Estimated by a model fitted to DFT

silicon carbide (SiC) in F-43m, vacancy-mediated strontium diffusion on the carbon sublattice, 3C, q = -2; surrogate hybrid DFT (HSE06); migration barrier: 4.64 eV
InGaAs2 in P-4m2, W migration by the interstitial mechanism, ordered zinc-blende, charge +3; estimated hybrid DFT (HSE06); migration barrier: 1.46 eV
cadmium telluride (CdTe), fluorine interstitial migration, q = -1; ML-estimated DFT (r2SCAN); migration barrier: 0.93 eV
germanium (Ge), potassium interstitial migration, q = +1; ML-estimated DFT (r2SCAN); migration barrier: 1.29 eV
calcium fluoride (CaF2) in Fm-3m, potassium interstitial migration, fluorite-type, q = +1; ML-predicted hybrid DFT (HSE06); migration barrier: 1.79 eV
InP in F-43m, Ni migration by the interstitial mechanism, zinc-blende, charge 0; ML-predicted DFT (r2SCAN); migration barrier: 0.74 eV
nickel monosilicide (NiSi) in Pnma, vacancy-mediated carbon diffusion on the nickel sublattice, orthorhombic; ML-predicted DFT (r2SCAN); migration barrier: 1.92 eV
zinc(II) selenide (ZnSe), carbon interstitial migration, q = +2; estimated DFT (r2SCAN); migration barrier: 0.88 eV